Q: What does ML-r²SCAN give for InCuP (Pnma)?
A: The average linear thermal expansivity at T = 300 K is 18.3 10⁻⁶/K.